Estimates for ideal, clean interfaces

Within surrogate r2SCAN+rVV10, a film of C15 YPt₂(110) on α-Ti₃AlC₂(0001) is found to have an interface separation energy of 4.3 J/m^2. a film of rock-salt protactinium nitride (111) on spinel magnesium orthogermanate (111) was studied in surrogate r2SCAN+rVV10 (remark: this method failed a lab check: work of separation), where its interface separation energy equals 4.4 J/m^2. a film of orthorhombic TlAgTe(101) on monoclinic arsenic telluride (100) was studied in surrogate r2SCAN+rVV10, where its interface separation energy equals 0.3 J/m^2. Cmcm ZrSi(010) on Pm-3m CsBr(110) was studied in surrogate r2SCAN+rVV10 (remark: this method failed a lab check: work of separation), where its interface separation energy equals 0.3 J/m^2. Within surrogate r2SCAN+rVV10, a film of monoclinic Ni₃Sn₄(001) on trigonal lanthanum oxide (0001) (remark: this method failed a lab check: work of separation) is found to have an interface separation energy of 0.8 J/m^2. Within surrogate r2SCAN+rVV10, a film of bcc sodium(110) on monoclinic vanadium pentoxide (001) (remark: this method failed a lab check: work of separation) is found to have an interface separation energy of 2.9 J/m^2. Within surrogate r2SCAN+rVV10, a film of monoclinic hafnium oxide (111̄) on cubic indium arsenide (110) is found to have an interface separation energy of 0.7 J/m^2. a film of antifluorite lithium oxide (111) on tetragonal Sr₂ZnN₂(001) was studied in surrogate r2SCAN+rVV10, where its interface separation energy equals 0.6 J/m^2. Im-3m W(100) on Pm-3m FeNi3(100) was studied in surrogate r2SCAN+rVV10, where its interface separation energy equals 5.3 J/m^2. a film of cubic iron monosilicide (110) on cubic lead sulfide (110) was studied in surrogate r2SCAN+rVV10, where its interface separation energy equals 1.6 J/m^2. Within surrogate r2SCAN+rVV10, a film of tetragonal Ti₅Te₄(110) on palmierite-type Ba₃P₂O₈(0001) (remark: this method failed a lab check: work of separation) is found to have an interface separation energy of 0.3 J/m^2. a film of cubic thorium mononitride (100) on orthorhombic nickel germanide (001) was studied in surrogate r2SCAN+rVV10, where its interface separation energy equals 2.2 J/m^2. Within surrogate r2SCAN+rVV10, a film of trirutile zinc antimonate (100) on cubic ScPtSb(110) is found to have an interface separation energy of 2.7 J/m^2. Pbam Bi2Al4O9(100) on Fm-3m NaCl(110) was studied in surrogate r2SCAN+rVV10, where its interface separation energy equals 0.5 J/m^2. Within surrogate r2SCAN+rVV10, a film of trigonal hafnium ditelluride (0001) on C15 MgCu₂(110) is found to have an interface separation energy of 1.2 J/m^2. Within surrogate r2SCAN+rVV10, a film of tetragonal HgCdTe₂(001) [zincblende (100)] on cubic sodium bromide (100) is found to have an interface separation energy of 0.2 J/m^2.